Estimated by a model fitted to DFT

Formula & Functional & Work of separation [J m-2] \\
\hline
hexagonal K₃Sb(0001)/orthorhombic NaAlF₄(010) & ML-predicted r²SCAN+rVV10 & 0.4 \\